ML estimates for real and hypothetical materials

ML-r²SCAN+rVV10 with HSE06 band edges run on HfIr3(100) on a cubic SrZrO3(100) substrate (remark: this method failed a lab check) finished: n-type Schottky barrier = 1.4 eV
ML-r²SCAN+rVV10 with HSE06 band edges run on P6/mmm LaGa2(0001) on P212121 ZnO2H2(011) (remark: this method failed a lab check) finished: n-type Schottky barrier = 0.3 eV